Surrogate-model predictions

ML-r2SCAN+rVV10 run on Cmcm BaPdS2(110) on Pnma MoO3(100) finished: work of interfacial separation = 0.6 J/m2
ML-r2SCAN+rVV10 run on Mg(0001)/SnO2(110) (rutile structure) interface (remark: this method failed a lab check: a work of adhesion's change between two substrates) finished: work of separation (WoS) = 2.6 J/m2
ML-r2SCAN+rVV10 run on FePt(101)/cubic HfO2(111) stack (remark: this method failed a lab check: work of separation) finished: work of interfacial separation = 1 J/m2
ML-r2SCAN+rVV10 run on P4/mmm TiAl(101) on Fm-3m Ag(100) finished: work of interfacial separation = 2.6 J/m2
ML-r2SCAN+rVV10 run on Fddd TiSi2(001) on R-3m RbLuS2(0001) (remark: this method failed a lab check: work of separation) finished: work of interfacial separation = 0.3 J/m2
ML-r2SCAN+rVV10 run on AgScO2(01-12)/LaSF(001) stack finished: work of interfacial separation = 0.9 J/m2
ML-r2SCAN+rVV10 run on In(001)/TaSb2(10-1) stack finished: work of interfacial separation = 1.2 J/m2
ML-r2SCAN+rVV10 run on NiSi(111)/Cu2GeTe3(010) stack finished: work of interfacial separation = 1.7 J/m2